Surrogate-model predictions

Q: What does ML-estimated r2SCAN+rVV10 give for a hexagonal Ru(10-10)/orthorhombic Ag2BaSnSe4(010) junction (remark: this method failed a lab check: work of separation)?
A: The separation work is 2.26 J/m^2.

Task: estimate the ML-estimated r2SCAN+rVV10 result for a γ-Mg2GeO4(111)/tetragonal BaCu2O2(100) junction.
Answer: separation work 1.97 J/m^2

Q: What does ML-estimated r2SCAN+rVV10 give for a tetragonal NbRu(111)/cubic InP(110) junction (remark: this method failed a lab check: work of separation)?
A: The separation work is 2.85 J/m^2.

Q: What does ML-estimated r2SCAN+rVV10 give for Fm-3m Rh2P(110) on R-3m KNdTe2(10-14) (remark: this method failed a lab check: work of separation)?
A: The separation work is 1.2 J/m^2.

Task: estimate the ML-estimated r2SCAN+rVV10 result for VB(101) (CrB type) with a Na(110) overlayer (remark: this method has passed no lab check, and failed one on pairs that react).
Answer: ideal work of separation (W_sep) 1.37 J/m^2

Task: estimate the ML-estimated r2SCAN+rVV10 result for a cubic ZrIr3(111)/cubic ScAl3(111) junction.
Answer: separation work 4.93 J/m^2

Q: What does ML-estimated r2SCAN+rVV10 give for a cubic ZnSe(110)/orthorhombic ZrGeTe4(010) junction?
A: The separation work is 0.29 J/m^2.

Task: estimate the ML-estimated r2SCAN+rVV10 result for a hexagonal CuS(0001)/CaF2-type NiSi2(111) junction.
Answer: separation work 2.01 J/m^2

Q: What does ML-estimated r2SCAN+rVV10 give for a fluorite-type PtIn2(110)/tetragonal CuAlS2(110) junction (remark: this method failed a lab check: work of separation)?
A: The separation work is 0.81 J/m^2.

Task: estimate the ML-estimated r2SCAN+rVV10 result for a rhombohedral B(10-11)/rhombohedral Sb2Te3(0001) junction.
Answer: separation work 1.81 J/m^2

Q: What does ML-estimated r2SCAN+rVV10 give for a hexagonal close-packed Lu(0001)/cubic ZrRu(110) junction?
A: The separation work is 3.48 J/m^2.

Task: estimate the ML-estimated r2SCAN+rVV10 result for an α-Ga(100)/tetragonal CuAl2(101) junction.
Answer: separation work 1.76 J/m^2

Q: What does ML-estimated r2SCAN+rVV10 give for V2C(111) (ζ-Fe2N type) with a Zn(0001) overlayer (remark: this method has passed no lab check, and failed one on pairs that react)?
A: The ideal work of separation (W_sep) is 2.69 J/m^2.

Task: estimate the ML-estimated r2SCAN+rVV10 result for an α-W(100)/orthorhombic Fe3Al2Si4(021) junction.
Answer: separation work 4.73 J/m^2

Task: estimate the ML-estimated r2SCAN+rVV10 result for a tetragonal Hf3Si2(100)/hexagonal close-packed Os(10-11) junction.
Answer: separation work 5.19 J/m^2

Task: estimate the ML-estimated r2SCAN+rVV10 result for Pm-3n Mo3Si(110) on P4mm BaTiO3(110) (remark: this method failed a lab check: work of separation).
Answer: separation work 2.11 J/m^2

Task: estimate the ML-estimated r2SCAN+rVV10 result for a hexagonal Ru(0001)/α-Li2O(111) junction (remark: this method failed a lab check: work of separation).
Answer: separation work 0.71 J/m^2

Task: estimate the ML-estimated r2SCAN+rVV10 result for a hexagonal LaZn5(0001)/face-centered cubic Ni(100) junction.
Answer: separation work 3.78 J/m^2

Q: What does ML-estimated r2SCAN+rVV10 give for a hexagonal BN(0001)/orthorhombic PbCl2(001) junction?
A: The separation work is 0.24 J/m^2.

Task: estimate the ML-estimated r2SCAN+rVV10 result for a rhombohedral CaPtF6(01-12)/orthorhombic CsS(011) junction.
Answer: separation work 0.66 J/m^2

Q: What does ML-estimated r2SCAN+rVV10 give for Fm-3m YH2(111) on Fddd TiSi2(010)?
A: The separation work is 1.8 J/m^2.

Task: estimate the ML-estimated r2SCAN+rVV10 result for VSi-terminated V3Si(001) (A15 type) with a Na(110) overlayer (remark: this method has passed no lab check, and failed one on pairs that react).
Answer: ideal work of separation (W_sep) 1.34 J/m^2

Q: What does ML-estimated r2SCAN+rVV10 give for Pnma Ru2Si(001) on Cmcm BaPd(111)?
A: The separation work is 2.23 J/m^2.

Task: estimate the ML-estimated r2SCAN+rVV10 result for Fm-3m KI(100) on Pnma ScAlO3(100).
Answer: separation work 0.65 J/m^2

Task: estimate the ML-estimated r2SCAN+rVV10 result for a tetragonal CuAu(001)/hexagonal YSi2(11-20) junction.
Answer: separation work 2.75 J/m^2

Q: What does ML-estimated r2SCAN+rVV10 give for AlF3(01−12) (rhombohedral trifluoride type) with a Cu3Au(111) overlayer (remark: this method failed a lab check: a work of adhesion's change between two substrates)?
A: The ideal work of separation (W_sep) is 0.38 J/m^2.

Task: estimate the ML-estimated r2SCAN+rVV10 result for a hexagonal Ti2GaC(0001)/cubic AlSb(100) junction (remark: this method failed a lab check: work of separation).
Answer: separation work 2.9 J/m^2

Task: estimate the ML-estimated r2SCAN+rVV10 result for GaPO4(01−12) (berlinite type) with a Fe(110) overlayer (remark: this method failed a lab check: a work of adhesion's change between two substrates).
Answer: ideal work of separation (W_sep) 1.73 J/m^2

Task: estimate the ML-estimated r2SCAN+rVV10 result for a cubic LuMg(100)/trigonal MgCl2(0001) junction (remark: this method failed a lab check: work of separation).
Answer: separation work 0.28 J/m^2

Q: What does ML-estimated r2SCAN+rVV10 give for a rhombohedral KErS2(0001)/cubic Na2Se(110) junction?
A: The separation work is 0.3 J/m^2.

Task: estimate the ML-estimated r2SCAN+rVV10 result for a B2 PrHg(111)/cubic ScSe(100) junction.
Answer: separation work 1.13 J/m^2

Q: What does ML-estimated r2SCAN+rVV10 give for Pm-3m SrTiO3(100) on R-3m NaRhO2(10-14)?
A: The separation work is 1.53 J/m^2.